Estimated by a model fitted to DFT

InGaZnO4 in P2/m, Ba on Ga's site next to Mg on Zn's site, an ordered alloy / ML-HSE06 / binding energy (positive if they attract) (between neutral defects): 0.09 eV